{"compound": "Mn6Ga3Fe4Ru8Pt3", "space_group": "Pmmm", "method": "ML-r2SCAN", "modulus of elasticity in shear [GPa]": 100}
{"compound": "B3C3N2", "space_group": "P-1", "method": "ML-PBEsol", "bulk modulus [GPa]": 119}
{"compound": "MgPd contact to Si(111)", "method": "ML-r2SCAN", "γ_int [J/m^2]": 0.39}
{"compound": "As3CuPt4Sr2", "space_group": "P2_1/m", "method": "ML-r2SCAN", "unscreened plasma frequency [eV]": 3.68}
{"compound": "Ta10Ti7Nb14C14N15", "space_group": "Pmmm", "system": "(111) surface", "method": "ML-PBEsol", "E_vac − EF [eV]": 3.91}
{"compound": "CuZn(110) coating on Ta2O5(100)", "method": "ML-r²SCAN+rVV10", "remark": "this method failed a lab check", "work of interfacial separation per unit area [J/m^2]": 0.70}
{"compound": "As2AuCuRb4", "space_group": "P-1", "method": "ML-r²SCAN+rVV10", "ΔHf [eV atom⁻¹]": -0.49}
{"compound": "a-TaAlZrON (13.8 at.% Ta, 10.8 at.% Al, 9.1 at.% Zr, 61.7 at.% O and 4.6 at.% N)", "method": "ML-r2SCAN", "remark": "a learned potential made the glass", "static k value": 17.3}